Formula & Symmetry & Functional & Estimated band-gap energy [eV] \\
\hline
Zn8Ta7O24(NSO3) & P1, No. 1 & ML-r2SCAN+U & 3.6 \\
Sn3AsSeS & Imm2, No. 44 & ML-r2SCAN+rVV10 & 0.0 \\
copper vanadium oxide (Cu2VO3) & P1, No. 1 & ML-r²SCAN & 0.0 \\
intermetallic Sn4NiPt3 & I4/mmm, No. 139 & ML-r²SCAN & 0.0 \\
ScZn2Sn & P4/mmm & ML-r²SCAN & 0.0 \\
Ca4CdIn17Pt2O36 & Fm-3m, No. 225 & ML-r²SCAN & 0.0 \\
intermetallic Pt2TiIn & C2/m, No. 12 & ML-r²SCAN & 0.0 \\
potassium indium uranium iodide (K2InUI6) & C2/m, No. 12 & ML-r2SCAN+U & 2.3 \\
Rb3La3BeSi3O3F20 & P1, No. 1 & ML-r²SCAN & 5.8 \\
Y3ScIr4 & P4/mmm & ML-r²SCAN & 0.0 \\
lanthanum zinc arsenide (La2Zn6As) & C2/m, No. 12 & ML-r²SCAN & 0.0 \\
vanadium molybdenum selenide (V3MoSe8) & Pm, No. 6 & ML-r2SCAN+rVV10 & 0.0 \\